Rough figures, taken from calculations and perturbed at random

Formula, Symmetry, Case, Functional, Remark, Result
β-Ga2O3, -, first-neighbour pair formed by the In_Ga substitutional defect and a single Ge atom replacing Ga, approximate HSE06, -, binding energy (Fermi level at the conduction band's bottom) 0.22 eV
monoclinic HfO2, -, complex of Nb on the Hf sublattice and an extra N atom between lattice sites at nearest-neighbour separation, approximate HSE06, Nb_Hf–N_i can rearrange into a lower defect; N_i can rearrange into a lower defect, neutral binding energy 2.43 eV
wurtzite GaN, P63mc, P-on-N substitution and Sc on the Ga sublattice side by side, approximate HSE06, P_N–Sc_Ga(+6) can rearrange into a lower defect; P_N–Sc_Ga(+6) may not be converged, binding energy for P_N(+1) + Sc_Ga(0) + 5 h⁺ → P_N–Sc_Ga(+6) 0.12 eV
bixbyite In2O3, -, Zr substituting for In paired with W at a site normally held by In at nearest-neighbour distance, approximate HSE06, -, binding energy (Fermi level at the conduction band's bottom) -0.48 eV
4H-SiC, -, complex of the C-on-Si substitution and one N atom in an interstitial position at nearest-neighbour separation, approximate HSE06, C_Si–N_i(+1) can rearrange into a lower defect; the host may rearrange around C_Si–N_i(+1); C_Si–N_i can rearrange into a lower defect; N_i can rearrange into a lower defect, binding energy (positive if they attract) (C_Si(0) + N_i(+1) → C_Si–N_i(+1)) 2.09 eV
monoclinic ZrO2, -, Sr substituting for Zr as a nearest neighbour of a single Ga atom replacing Zr, approximate HSE06, the host may rearrange around Ga_Zr–Sr_Zr(0); the host may rearrange around Ga_Zr(+2); the host may rearrange around Sr_Zr(+2), binding energy evaluated at the host's own trapped hole's level 0.46 eV